Every entry in this file is a machine-learned estimate of what the listed functional would return, not a calculated or measured result. Some random noise has been added.

Estimated r2SCAN+rVV10 predicts the work of separation for the W(110)-on-anti-CdI2-type Ta2C(01-11) interface carrying 5.7 N atoms per square nanometre (remark: this method has passed no lab check, and failed one on pairs that react) to be 4.1 J/m².
At the estimated r2SCAN level, the relaxed separation energy per unit area for Pt3Sn(111)/MgF2(101) (rutile structure) with Zr at a coverage of 0.62 ML between film and substrate (remark: not checked against measurements) is 1.00 J/m2.
With exchange and correlation described by estimated r2SCAN, the work of separation for the Au(001)/B-ended aluminium diboride-type NbB2(0001) boundary decorated with B at a coverage of 2/3 ML (remark: not checked against measurements) is about 1.31 J/m².
The entry for Sn(100) in contact with Pd2Si(11-21) (Fe2P structure) across an interface containing 7.5 O atoms per square nanometre (remark: not checked against measurements) records the estimated r2SCAN work of separation after relaxation as 1.1 J/m2.
The estimated r2SCAN+rVV10 data give the relaxed separation work (lower of the values for leaving the impurity on the film or on the substrate) for the Os(0001)/Fe2P-type Pd2Si(11-21) boundary decorated with 5.6 atoms/nm² of N (remark: this method has passed no lab check, and failed one on pairs that react) as 2.39 J/m2.
Method: estimated r2SCAN+rVV10; property: relaxed film-substrate work of separation; structure: the W(110)/B-ended CuAl2-type W2B(001) stack with an amount of Si equivalent to 1.00 ML between the layers (remark: this method has passed no lab check, and failed one on pairs that react); value: about 3.0 J/m².
The estimated r2SCAN+rVV10 result for the work of separation (relaxed, with the impurity staying on whichever surface gives the lower energy) of the interface between Al(111) and FeB-type ZrSi(210) containing 0.31 ML of S (remark: this method has passed no lab check, and failed one on pairs that react) is 1.28 J/m².
Note that the estimated r2SCAN+rVV10 relaxed interfacial work of separation for a layer of Au(111) on a substrate of rock salt-type TiN(110) with O at 0.55 monolayer coverage sandwiched between them (remark: this method has passed no lab check, and failed one on pairs that react) is about 0.4 J/m2.
For Sn(100) in contact with rock salt-type ZrN(001) across an interface containing an amount of H equivalent to 1.25 ML (remark: not checked against measurements), the estimated r2SCAN work of separation (relaxed separated slabs minus the joined interface, per unit area, with the impurity on its preferred side) is 0.7 J/m².
Applied to the Ni(111)-on-TaN(001) (rock salt structure) interface carrying a sheet density of 1.1e15 B atoms per cm² (remark: not checked against measurements), estimated r2SCAN gives the interfacial work of separation (both surfaces relaxed, impurity retained by the one that binds it more strongly) as 2.89 J/m2.
The entry for a film of Pt(111) on GeO2(101) (rutile structure) with Si at an areal density of 5.4 nm^-2 at the interface (remark: not checked against measurements) records the estimated r2SCAN film-substrate work of separation (including relaxation, with the impurity remaining on the surface where it is more stable) as 1.7 J/m2.
